Estimates for ideal, clean interfaces

Calculations on P-421m AgYTe2(001) on I4/mmm OsAl2(001) with ML-predicted r²SCAN+rVV10 yield a work of separation of 0.93 J/m².
Calculations on Fm-3m Au(110) on Pnnm CuSe2(010) with ML-predicted r²SCAN+rVV10 yield a work of separation of 1.15 J/m².
With ML-predicted r²SCAN+rVV10, we obtain for fcc Au(111) on CsCl-type NdZn(110) a work of separation of 2.87 J/m².
With ML-predicted r²SCAN+rVV10, we obtain for Imm2 Cu2SnTe3(010) on P42/mnm IrO2(100) a work of separation of 1.35 J/m².
With ML-predicted r²SCAN+rVV10, we obtain for Fm-3m Pd(111) on I-42d CuGaS2(101) (remark: this method failed a lab check: work of separation) a work of separation of 1.83 J/m².
With ML-predicted r²SCAN+rVV10, we obtain for cubic MgPd(111) on tetragonal TiGa₃(001) a work of separation of 2.79 J/m².
With ML-predicted r²SCAN+rVV10, we obtain for R3m ZrCl2(0001) on F-43m InP(100) a work of separation of 0.25 J/m².
Calculations on orthorhombic CaNb₂O₄(100) on cubic ZnSe(110) with ML-predicted r²SCAN+rVV10 yield a work of separation of 0.84 J/m².
Calculations on Fd-3m MgCu2(111) on R-3m RbPrSe2(10-14) with ML-predicted r²SCAN+rVV10 (remark: this method failed a lab check: work of separation) yield a work of separation of 1.02 J/m².
Calculations on cubic ZnSe(110) on monoclinic La₂Si₂O₇(011) with ML-predicted r²SCAN+rVV10 yield a work of separation of 0.56 J/m².
Calculations on the Ti-terminated CaTiO₃(010) (orthorhombic perovskite structure)–Cu₃Au(111) interface with ML-predicted r²SCAN+rVV10 (remark: this method failed a lab check: a work of adhesion's change between two substrates) yield a work of separation of 0.99 J/m².
With ML-predicted r²SCAN+rVV10, we obtain for cubic ScAl₃(100) on tetragonal Ca₄As₂O(001) (remark: this method failed a lab check: work of separation) a work of separation of 0.88 J/m².
Calculations on I4/mcm TiSb2(112) on P3121 IrGe4(0001) with ML-predicted r²SCAN+rVV10 yield a work of separation of 1.9 J/m².
With ML-predicted r²SCAN+rVV10, we obtain for fcc Al(111) on monoclinic HfS₃(001) (remark: this method failed a lab check: work of separation) a work of separation of 0.68 J/m².
With ML-predicted r²SCAN+rVV10, we obtain for tetragonal TiH₂(112) on cubic FeSi(100) (remark: this method failed a lab check: work of separation) a work of separation of 3.16 J/m².
With ML-predicted r²SCAN+rVV10, we obtain for the N-terminated Ta₂N(0001) (ε-Fe2N structure)–Pb(111) interface (remark: this method has passed no lab check, and failed one on pairs that react) a work of separation of 0.85 J/m².
With ML-predicted r²SCAN+rVV10, we obtain for hcp Tl(101̄1) on cubic CaO(100) (remark: this method failed a lab check: work of separation) a work of separation of 0.51 J/m².
Calculations on P4/mmm FePt(100) on P-3m1 SnSe2(0001) with ML-predicted r²SCAN+rVV10 (remark: this method failed a lab check: work of separation) yield a work of separation of 2.29 J/m².
Calculations on P63mc MoN(10-10) on Pnma CoB(210) with ML-predicted r²SCAN+rVV10 yield a work of separation of 3.42 J/m².
With ML-predicted r²SCAN+rVV10, we obtain for cubic LaZn(100) on cubic TiRu(110) a work of separation of 3.2 J/m².
Calculations on cubic LuMg(100) on CsCl-type HoHg(110) with ML-predicted r²SCAN+rVV10 yield a work of separation of 2.28 J/m².
Calculations on hexagonal MnBi(101̄0) on cubic ThN(111) with ML-predicted r²SCAN+rVV10 yield a work of separation of 1.82 J/m².
Calculations on trigonal Co₂AlSi₂(112̄0) on tetragonal TaTe₄(100) with ML-predicted r²SCAN+rVV10 yield a work of separation of 0.97 J/m².
With ML-predicted r²SCAN+rVV10, we obtain for orthorhombic Y₄C₅(110) on scheelite-type SrZnF₄(112) (remark: this method failed a lab check: work of separation) a work of separation of 1.68 J/m².